- ScIrSeS2 (space group Pnma), (101) surface: ML-DFT-r2SCAN ionization energy 5.1 eV
- crystalline MoOs gate on amorphous HfO2, with 7 O/nm² at the interface: ML-DFT-r2SCAN (remark: a learned potential made the glass) unrelaxed work of separation 2.6 J/m²
- CaCdS2 (space group R3m): ML-DFT-r2SCAN static dielectric constant 8
- ZnGeOS2 (space group P212121), for T = 300 K: ML-DFT-r2SCAN isotopically pure lattice thermal conductivity 6 W/(m K)
- CsLi2OsH8 (space group P42/mmc), (101) face, from the bulk band edges: ML-DFT-HSE06 ionization energy 5.3 eV
- MgZnGa4 (space group Pmmm): ML-DFT-r2SCAN plasma frequency 9.2 eV
- NiGe contact on InGaP2(110): ML-DFT-r2SCAN interface energy 1.0 J/m²
- amorphous 82MgO-10HfO2-8SrO (mol%): ML-DFT-r2SCAN (remark: a learned potential made the glass) static dielectric constant 12
- PtGe contact on Ge(111): ML-DFT-r2SCAN interface energy 0.6 J/m²
- KCdAlP2 (space group P2/m), (001) face: ML-r2SCAN+rVV10 surface energy 0.5 J/m2
- PdSiB2 (space group P42/mmc), (201) face: ML-DFT-r2SCAN work function 4.8 eV
- ordered Sc2Al0.5Ga1.5CuSn3O8 (space group Pbcn), (110) face: ML-DFT-r2SCAN ionization energy 4.6 eV